Values estimated by a neural network for real and hypothetical materials (not simulated directly)

[an ML model of a learned potential] glassy Ta0.45Al0.34Y0.21O1.95: density = 5.88 g/cm³
[ML-HSE06 hybrid DFT] CuZn2AlSe4 [I-42m], Li on Zn's site (remark: further charges may be stable): transition level above valence band (0/-1) = 0.13 eV
[ML-r2SCAN+rVV10] In2GeTe [I-42d], (112) surface, from the bulk band edges: ionization potential = 4.84 eV
[ML-r2SCAN meta-GGA] trigonal Sr3ZrTi2O9 [P-3m1, #164]: shear modulus = 110 GPa
[ML-r2SCAN meta-GGA] rhombohedral Nb7Ni [R-3m, #166]: shear modulus = 51 GPa
[ML-r2SCAN+rVV10] glassy Sn0.62Si0.3La0.08O1.96 (remark: a learned potential made the glass): formation energy = -2.22 eV/atom
[ML-r2SCAN+rVV10] a-HfTiZrSiOx (Hf:Ti:Zr:Si = 53:28:10:9) (remark: a learned potential made the glass): Young's modulus = 132 GPa
[ML-HSE06 hybrid DFT] monoclinic RbMgF4·2H2O [C2/c, #15]: estimated band gap = 8.14 eV
[ML-r2SCAN meta-GGA] trigonal Ba7Ta8Se24 [P-3, #147], neutral V_Se center, Se-rich regime: defect formation energy = 2.87 eV
[ML-r2SCAN with HSE06 band edges] orthorhombic C2H5LiO2 [Pbca, #61], O_i center (remark: further charges may be stable): transition level above valence band (+1/0) = 0.82 eV
[ML-r2SCAN meta-GGA] O2Re3Os [R-3], (3-2-12) surface: surface energy = 1.89 J/m²
[ML-r2SCAN meta-GGA] rhombohedral CuZnTeO3 [R-3m, #166]: energy of formation = -0.95 eV per atom
[ML-r2SCAN meta-GGA] orthorhombic Sm5Rh4 (210) surface [Pnma, #62]: adsorption energy of S by r2SCAN = -3.16 eV
[ML-r2SCAN with HSE06 band edges] trigonal BiGaTeO6 [P312, #149], P_O center (remark: further charges may be stable): transition level above valence band (0/-1) = 2.02 eV
[ML-r2SCAN meta-GGA] triclinic LaThSbSiO4 [P-1, #2]: electronic permittivity = 7.73
[ML-r2SCAN meta-GGA] amorphous SiO2/HfO2 with a mixed-oxide dipole layer (75% Al, 25% Te) (remark: a learned potential made the glass; this method failed a lab check; the HfO2 is largely crystalline): threshold shift = -0.069 V
[ML-r2SCAN meta-GGA] orthorhombic Nb4Rh5As5 [Pbam, #55]: bulk modulus = 189 GPa
[ML-r2SCAN meta-GGA] WIr2 [Immm], (310) surface: surface energy = 3.13 J/m²
[ML-HSE06 hybrid DFT] trigonal Ca3ZrSe4 [P3m1, #156]: estimated band gap = 0.39 eV
[ML-r2SCAN meta-GGA] triclinic Zn18IrW17N36 [P1, #1], neutral V_N center, N-rich regime: defect formation energy = 0.60 eV
[ML-r2SCAN with HSE06's shift] glassy In26Se11Te46Ti17 (remark: a learned potential made the glass; this method failed a lab check): estimated Tauc gap = 1.05 eV
[ML-r2SCAN+rVV10 with HSE06 band edges] monoclinic GaAsSe3 [C2/m, #12], vanadium-for-gallium substitution, defect formation energy minimized over growth conditions (remark: further charges may be stable): formation energy with Fermi level in mid gap = 0.60 eV
[ML-r2SCAN+rVV10 with HSE06 band edges] Cd (0001) on top of fluorite-type ThO2 (111): electron barrier = 2.37 eV
[ML-r2SCAN+D3] glassy Ge12S62Sb5Se21 (remark: a learned potential made the glass): estimated gap without tail states = 1.98 eV